Zn3Co3Tc5Pd6 (P3m1) / ML-r²SCAN / shear modulus G 68 GPa
spinel-type ZnAl2O4 (001) with a Cu3Au (111) overlayer / ML-r²SCAN+rVV10 with HSE06 band edges / n-type barrier height 2.74 eV
amorphous SiO2/HfO2 stack with an oxide layer whose cations are 75% cerium and 25% beryllium / ML-r²SCAN (remark: a learned potential made the glass; this method failed a lab check; the HfO2 is largely crystalline) / Vth change -0.424 V
Mo3Nb/a-Al2O3 / ML-r²SCAN (remark: a learned potential made the glass) / unrelaxed work of separation 2.42 J m-2